ML estimates for real and hypothetical materials (not simulated directly).

N solute in Ta at 400 K by ML-r2SCAN → grain boundary segregation free energy -1.3 eV
La on amorphous Al2O3 with 4.5 O/nm² between them by ML-r2SCAN (remark: a learned potential made the glass) → unrelaxed work of adhesion 3.2 J m-2
Au in R-3m, dilute solid solution of barium by ML-r2SCAN+rVV10 → solution energy E_sol (elemental solute reference) -0.4 eV
Mo(110) on LaScO3(010) (orthorhombic perovskite structure) by ML-r2SCAN+rVV10 with HSE06 band edges → Ec − EF at the interface 2.3 eV
Ca3MgP in Iba2 by ML-r2SCAN+rVV10 → predicted band gap Eg 0.0 eV
crystalline VTaN2 gate electrode on Al2O3, with 7 O/nm² at the interface by ML-r2SCAN (remark: a learned potential made the glass; this method failed a lab check) → effective work function (EWF) 5.8 eV
C2H6N4S in P-1 by ML-r2SCAN+rVV10 → formation enthalpy -0.2 eV atom⁻¹
W in Pm-3n, dilute solid solution of selenium by ML-r2SCAN → solution energy E_sol (elemental solute reference) 2.7 eV
CaMn2O6 in C2/m by ML-r2SCAN+U (remark: without LO-TO splitting) → maximum zone-center phonon frequency (no LO-TO splitting) 701 cm^-1
film of Bi(0001) on LaScO3(100) (orthorhombic perovskite structure) by ML-r2SCAN+rVV10 (remark: this method failed a lab check) → work of separation (WoS) 0.4 J m-2
K3PaSe8 in I-42d by ML-r2SCAN → ε∞ (r2SCAN) 5.9
Mg3V2O8 in C2/m by ML-r2SCAN → effective mass of electrons 8 m_e
LiW2O4F2Br3 in P-1, temperature: 300 by ML-r2SCAN+rVV10 → average lattice thermal conductivity κL at 300 K without isotope scattering (Boltzmann transport equation, r2SCAN) 1.7 W/m-K
YAl0.5In0.5O3/YInO3 on SrTiO3(001) by an ML model of a dielectric-dependent hybrid + spin-orbit coupling (remark: this method failed a lab check) → conduction band offset (YInO3 relative to YAl0.5In0.5O3) -1.1 eV
(10-11) Sr3Au4 surface in R-3 by ML-r2SCAN → work function φ 2.8 eV
CaGeS3 in Pnma, calcium–germanium anti-site defect pair, charge: 0 by ML-r2SCAN+rVV10 → formation energy of a pair of neighbouring anti-site defects 2.3 eV
ScGaWO6 in P-31c by ML-HSE06 → high-frequency dielectric constant 4.7
Bi12SnO20 in I23, Pu(i) center by an ML model of the study of a defect (r2SCAN, against HSE06's band edges) (remark: further charges may be stable) → formation energy of the defect with the Fermi level at mid-gap, under growth conditions that favour it 1.9 eV
Mg2FeH6 in Fm-3m, at 300 K by ML-r2SCAN → κL (isotopically pure) 9 W/m-K
(121) Cu3Au2 surface in P4/m by an ML model of the study of adsorption in HSE06+D4 (starting from r2SCAN's structures) → HCOO adsorption energy (HSE06+D4) -1.4 eV
La6Sr2O2N in C2/m by ML-r2SCAN → Drude plasma frequency 2.0 eV
Ba0.5Pb0.5Sn0.5Ti0.5O3/PbTiO3 on KNbO3(001) by an ML model of a dielectric-dependent hybrid + spin-orbit coupling (remark: this method failed a lab check) → conduction band offset (PbTiO3 relative to Ba0.5Pb0.5Sn0.5Ti0.5O3) -1.0 eV
SrCo2Al9 in P6/mmm by ML-r2SCAN → bulk modulus 92 GPa
amorphous Hf65Zr17Lu10Al8 oxide by ML-r2SCAN (remark: a learned potential made the glass) → low-frequency dielectric constant 19